Estimated by a model fitted to DFT

## NbAs(001) (I4_1md)/InTaO4(11-1) (P2/c)
surrogate r2SCAN+rVV10 results
remark: this method failed a lab check: work of separation
W_sep: 2.82 J m⁻²